ML estimates for real and hypothetical materials.

Crystal & Space group & Case & Theory & Result \\
\hline
ZrMn$_{3}$O(100) & Cm & - & an ML model of the study of adsorption in HSE06+D4 (starting from r2SCAN's structures) & HSE06-D4 E$_{ad}$ of O -2.11 eV \\
HfSr$_{2}$O$_{4}$(001) & P4$_{2}$/ncm & - & an ML model of the study of adsorption in HSE06+D4 (starting from r2SCAN's structures) & HSE06-D4 E$_{ad}$ of F 0.75 eV \\
Mg$_{5}$Te$_{4}$S(101) & I$\bar{4}$m2 & - & ML-RPBE & DFT (RPBE) adsorption energy for O* 0.77 eV \\
Pt$_{8}$Ni$_{3}$Ga$_{3}$Ta$_{2}$Ca$_{4}$(110) & P$\bar{4}$m2 & - & ML-RPBE & RPBE-calculated adsorption energy E$_{ads}$ for CH$_{3}$ 0.37 eV \\
HfBaN$_{2}$(001) & P4/nmm & - & ML-RPBE & DFT (RPBE) adsorption energy for N* 0.79 eV \\
BaLa2ZnO5 & I4/mcm & (112) surface & an ML model of the study of adsorption in HSE06+D4 (starting from r2SCAN's structures) & CH$_{3}$ adsorption energy (HSE06+D4) 1.05 eV \\
TiZrCuS$_{4}$(001) & Imma & - & ML-RPBE & RPBE-calculated adsorption energy E$_{ads}$ for OH -0.26 eV \\
strontium aluminate (SrAl$_{2}$O$_{4}$) & P2$_{1}$ & (10$\bar{1}$) slab & ML-RPBE & DFT (RPBE) adsorption energy for N* 1.97 eV \\
Ba4Rh3 & I-43d & (310) surface & ML-RPBE & DFT (RPBE) adsorption energy for S* -2.82 eV \\
Sn$_{3}$Au$_{2}$La(201) & C2/m & - & ML-RPBE & DFT (RPBE) adsorption energy for C* 3.61 eV \\
CrSc$_{2}$C$_{3}$(112) & Immm & - & an ML model of the study of adsorption in HSE06+D4 (starting from r2SCAN's structures) & HSE06-D4 E$_{ad}$ of O -2.31 eV \\
SrBa$_{2}$Sb$_{18}$(110) & P4/mmm & - & an ML model of the study of adsorption in HSE06 (starting from r2SCAN's structures) & O adsorption energy (HSE06) 0.52 eV \\
Cr5Ga2 & C2/m & (112) surface & ML-r2SCAN meta-GGA & O adsorption energy (r2SCAN) -1.66 eV \\
Ac$_{2}$Ta$_{2}$SbMoN$_{8}$(10$\bar{1}$1) & P$\bar{6}$2m & - & ML-r2SCAN meta-GGA & F adsorption energy (r2SCAN) -2.14 eV \\
(1 0 3) LuMn$_4$P$_8$ surface & #139 & - & ML-RPBE & RPBE-calculated adsorption energy E$_{ads}$ for COOH -0.74 eV \\
Sc$_{3}$PSe$_{3}$(001) & P2$_{1}$/m & - & an ML model of the study of adsorption in HSE06+D4 (starting from r2SCAN's structures) & H$_{2}$O adsorption energy (HSE06+D4) -0.84 eV \\